However they are worded, all statements below give machine-learned estimates of the named method's results, not calculations or measurements. Some random noise has been added.

With the ML-r2SCAN functional, the bulk-to-interface segregation energy for the Cr/Si(001) heterointerface hosting an extra Ru atom between lattice sites (remark: an idealized interface) works out to -2.2 eV.
The ML-HSE06 functional places the pair binding energy for the Au interstitial paired with the S interstitial at nearest-neighbour distance in HfZrO4 (remark: all defects neutral) at 0.7 eV.
Method: ML-HSE06; property: binding energy (separated minus paired, all defects neutral); structure: interstitial Cl adjacent to one Si atom in place of a host Ge atom in germanium; value: 0.1 eV.
According to ML-HSE06, the sequential binding energy (energy with which the preformed neutral cluster holds one further neutral interstitial) for an extra Pd atom between lattice sites added to a monovacancy with four N substituted in its first shell in Ge equals about 0.9 eV.
The table lists the ML-HSE06 defect-pair binding energy for Pt occupying one Ga site and Bi occupying one Ga site side by side in GaP (F-43m) (remark: all defects neutral) as about 0.7 eV.
Note on an interface holding 13.8 atoms of C per square nanometre between V(110) and orthorhombic perovskite-type LaInO3(100) (remark: this method failed a lab check: a work of adhesion's change between two substrates): work of separation (relaxed separated slabs minus the joined interface, per unit area, with the impurity on its preferred side) with ML-r2SCAN+rVV10 is 1.2 J/m².
The ML-r2SCAN value of the minimum segregation energy (interface minus semiconductor interior, at the most favourable site) for Pd at an interstitial site at the boundary between Si(110) and a film of Hf (remark: an idealized interface) is -1.72 eV.
The work of separation (relaxed separated slabs minus the joined interface, per unit area, with the impurity on its preferred side) obtained with ML-r2SCAN+rVV10 for a film of Cr(110) on HfO2(111) (baddeleyite structure) with Cl at a coverage of 0.88 ML at the interface (remark: this method failed a lab check: a work of adhesion's change between two substrates) is 0.55 J/m2.
The interfacial dopant segregation energy for an extra F atom between lattice sites at the Si(001) face beneath a layer of Ba (bcc) (remark: an idealized interface), according to ML-r2SCAN, is -4.5 eV.
